Machine-learning estimates, not calculations

1. Fe(110) on TaB(111) (CrB structure): ML-predicted r2SCAN+rVV10 (remark: this method has passed no lab check, and failed one on pairs that react) interface separation energy 4.7 J/m^2
2. MgSiN2 (100)/Cu3PSe4 (110) interface: ML-predicted r2SCAN+rVV10 work of separation per unit area 0.9 J/m^2
3. ScPt3 (110)/bcc W (100) interface: ML-predicted r2SCAN+rVV10 work of separation per unit area 5.3 J/m^2
4. ScPt3 (110)/ZnSb (100) interface: ML-predicted r2SCAN+rVV10 (remark: this method failed a lab check: work of separation) work of separation per unit area 2.8 J/m^2